According to ML-r2SCAN+rVV10 with HSE06 band edges, the hexagonal WSe2(0001)/rhombohedral In6WO12(12-3-1) heterojunction, coincidence cell 2 has a valence band lineup (WSe2 measured from In6WO12) of 2.46 eV.
According to ML-r2SCAN+rVV10 with HSE06 band edges, the monoclinic Ba2ZnO3(001)/orthorhombic Ag2SO4(111) heterojunction has a valence band lineup (Ba2ZnO3 measured from Ag2SO4) of 0.44 eV.
At the ML-r2SCAN+rVV10 with HSE06 band edges level, P42/mnm MnF2(110) on I4/mcm Ba3SiO5(112) shows a valence band lineup (MnF2 measured from Ba3SiO5) of -1.97 eV.
At the ML-r2SCAN+rVV10 with HSE06 band edges level, R-3m LaSb5O12(10-14) on P213 OsSi(100) shows a valence band lineup (LaSb5O12 measured from OsSi) of -3.15 eV.